crystal	functional	remark	ΔE_c (Hg0.1875Zn0.5Mg0.3125S0.1875Te0.8125 relative to In0.375Ga0.625Sb) [eV]
interface of Ga0.625In0.375Sb with Hg0.1875Zn0.5Mg0.3125S0.1875Te0.8125 (substrate: GaSb(001))	ML-HSE06 with spin–orbit coupling	this method failed a lab check	0.24